Approximate values from a learned model (not calculations)

ML-r2SCAN+U predicts that PuMn2Sn4O12 (P4/nbm) has a m_h of 8 m₀. ML-r²SCAN predicts that Ta4Li6KB16 (Pc) has a predicted band gap of 0.0 eV. ML-r2SCAN+U gives NiSO4 (Pmn21) (remark: without LO-TO splitting) a maximum zone-center phonon frequency (no LO-TO splitting) of 1236 cm⁻¹. ML-TASK gives TiRbIO6 (P312) a predicted band gap of 3.0 eV.